(ZrH4)4(HSeOF3)(HSeSO5F3)(SO4) (space group P1); ML-r2SCAN+rVV10; electron effective mass m*: 7.4 m0
C8H11N3O4Zn (space group P2_1/c); ML-r2SCAN+rVV10; predicted Eg: 4.00 eV